Neural-network predictions for real and hypothetical materials (not first-principles results).

ML-RPBE run on hexagonal Zr3Cu13Ge2 (10-10) (P-6m2) finished: O adsorption energy (RPBE) = -1.85 eV
ML-r2SCAN run on cubic AlIrV6 (Pm-3) finished: shear modulus G = 101 GPa
ML-r2SCAN+rVV10 run on monoclinic AlCsSb2Te4Se4 (P21/m) (remark: without LO-TO splitting) finished: highest optical phonon frequency at Γ = 345 1/cm
ML-r2SCAN+rVV10 run on film of Ge(100) [Fd-3m] on Sr2PdO3(001) [Immm] (remark: this method failed a lab check) finished: ideal work of separation = 1.03 J/m2
ML-r2SCAN+rVV10 run on monoclinic Mg3(VO4)2·2H2O (C2/c) finished: incompressibility = 77 GPa
ML-r2SCAN run on tetragonal Ca2PoS4 (I4/mmm) finished: hole effective mass = 0.247 m₀
ML-r2SCAN+rVV10 with HSE06 band edges run on Bi(0001) on top of rhombohedral trifluoride-type AlF3(10−10) finished: Schottky barrier height for electrons = 2.06 eV
ML-PBE0 run on monoclinic HfO2 (P21/c), Nb-for-Hf substitution (remark: further charges may be stable) finished: acceptor ionization energy (0/-1) = 4.67 eV